Estimates, from a fitted model

# ML-estimated room-temperature resistivity [μΩ cm]; ML-estimated bulk modulus [GPa]; ML-estimated average volume per atom [Å³/atom]
Ni2Li2BaGe2 93, 48.4, 18.9
GdPt3Sb 98, 151, 19.1
In8Ir2Sb 162, 78, 23
La3Ni1.96Co0.04B2N2.92 68, 138, 14.3
Nb3La7 (P6_3mc) 172, 40.7, 31
Gd6CoTe2 211, 50, 27
Mo2SrSe2 (I4/mmm) 121, 62, 22
Ba2P 173, 26.8, 38
Cu2.1Pd4Au0.9 8.8, 175, 14.2
La3Ni2B1.8Tl0.2N2.92 68, 132, 14.7
Sn4Pd2O 63, 92, 20
Zr2CN 22.7, 240, 12.4
Na1.8Mo5.95Cr0.05Se6 121, 39.9, 21
YSi3 (I4/mmm) 43.6, 91, 17.5
cobalt digermanide (CoGe2) 24.1, 143, 14.4
TbNi2B2N 41.6, 196, 10.8
FeTmGe2 196, 109, 17.2
NbZn8Au5 42.0, 127, 15.8
YbSi2Ag2 24.1, 92, 18.4
Mg2.4Mn0.6Rh 49.6, 81, 17.5
V4N3 68, 265, 9.7
NiZrZn2 54, 123, 15.2
CePtIn2.7Zn1.3 (Cmcm) 34.8, 88, 22
FeY3 226, 48.3, 26